Machine-learning estimates, not calculations

estimated HSE06 gives a nearest-neighbor pair of substitutional S on the O sublattice and substitutional Ga on the O sublattice in α-quartz SiO2 (remark: shallow levels aren't counted) a thermodynamic 0/-1 level above the valence band of 4.56 eV. surrogate HSE06 predicts that Sn at an Al site next to an extra, interstitial O atom in alpha-Al2O3 (R-3c) (remark: shallow levels aren't counted) has a thermodynamic -1/-3 level above the valence band of 6.43 eV. ML-predicted HSE06 gives As on Ga's site next to Ge on Ga's site in ZB GaAs (remark: shallow levels aren't counted) a ε(+2/+1) referenced to the valence band edge of 0.52 eV. ML-estimated HSE06 predicts that one N atom in an interstitial position with Cl at a site normally held by O as its nearest neighbour in monoclinic ZrO2 (remark: shallow levels aren't counted) has a E(+4/+3) − E_VBM of 1.12 eV. ML-estimated HSE06 gives a complex of Br on the O site and In substituting for Hf in monoclinic HfO2 (remark: shallow levels aren't counted) a +4/+2 level relative to the VBM of 0.27 eV. ML-estimated HSE06 predicts that an O-site vacancy next to interstitial vanadium in α-beryllium oxide (remark: shallow levels aren't counted) has an ε(2+/1+) − E_v of 4.73 eV. ML-estimated HSE06 gives the Hf_i defect adjacent to Zn on the Zr sublattice in HfZrO4 (Pc) (an ordered alloy) (remark: shallow levels aren't counted) a -1/-2 thermodynamic level (from VBM) of 4.79 eV. surrogate HSE06 gives Zn at a site normally held by C and O at an interstitial site side by side in 4H-SiC (remark: shallow levels aren't counted) a ε(+2/+1) − E_V of 0.49 eV. ML-HSE06 predicts that a complex of an Y atom occupying a B site and a Cl_i interstitial in hexagonal BN (remark: shallow levels aren't counted) has a +1/-1 ionization level above the VBM of 3.34 eV. surrogate HSE06 gives the 1NN complex of the Li-on-Ti substitution with O occupying one Ti site in rutile TiO2 (remark: shallow levels aren't counted) a transition level for +1/-1 relative to the VBM of 0.78 eV. ML-predicted HSE06 predicts that hafnium on the gallium site paired with tin replacing a gallium atom in wurtzite GaN (P63mc) (remark: shallow levels aren't counted) has a +1/0 level relative to the VBM of 3.17 eV. ML-estimated HSE06 gives Hf replacing a Mo atom next to substitutional Y on the Mo sublattice in bulk 2H-MoS2 (remark: shallow levels aren't counted) a E(-1/-2) − E_VBM of 0.55 eV.